Rough figures, taken from calculations and perturbed at random

compound  symmetry  system  method  remark  result
InGaZnO4  P2/m  substitutional lithium on the zinc sublattice next to the indium vacancy, an ordered alloy  approximate HSE06  Li_Zn–v_In(0) can rearrange into a lower defect; the host may rearrange around Li_Zn–v_In(0); Li_Zn–v_In can rearrange into a lower defect; the host may rearrange around v_In(0)  neutral binding energy 1.18 eV
wurtzite GaN  -  C on N's site next to interstitial Ga  approximate HSE06  -  binding energy when E_F lies at the conduction band's bottom 1.47 eV
wurtzite ZnO  -  S on O's site next to Sn on Zn's site  approximate HSE06  -  binding energy (positive if they attract) (between neutral defects) 0.27 eV
β-Ga2O3  -  vacancy on the O site beside a Ti atom occupying a Ga site  approximate HSE06  -  charge-neutral pair binding energy -0.43 eV
In0.5Ga0.5As, with In and Ga in alternate (001) planes (the real alloy is mostly random)  -  complex of a Si atom occupying a Ga site and substitutional Sn on the In sublattice  approximate HSE06  -  binding energy, neutral complex from neutral partners -0.46 eV
HfZrO4  Pc  complex of Ti substituting for Hf and one C atom in place of a host O atom at nearest-neighbour separation, an ordered alloy  approximate HSE06  -  neutral binding energy 0.89 eV
c-Si  -  Ga on Si's site next to interstitial C  approximate HSE06  -  binding energy with the Fermi level at mid-gap 0.54 eV
wurtzite AlN  -  Ge-on-Al substitution next to C occupying one N site  approximate HSE06  -  binding energy with pair and constituents neutral 5.16 eV
polar orthorhombic HfO2  -  vacancy on the Hf site next to a H atom at an interstitial site  approximate HSE06  v_Hf can rearrange into a lower defect  complex binding energy, v_Hf(-2) + H_i(+1) → v_Hf–H_i(-1) 1.9 eV
hexagonal La2O3  P-3m1  Al_La-Al_La pair  approximate HSE06  -  binding energy of the pair in charge state +1 0.1 eV
zinc-blende SiGe  F-43m  1NN complex of Sb substituting for Si with P substituting for Ge, an ordered alloy  approximate HSE06  P_Ge–Sb_Si(+2) can rearrange into a lower defect  binding energy (Fermi level at the valence band's top) -0.47 eV
bixbyite In2O3  -  silicon at an indium site beside substitutional hafnium on the indium sublattice  approximate HSE06  -  binding energy (Fermi level at the host's own trapped hole's level) -0.45 eV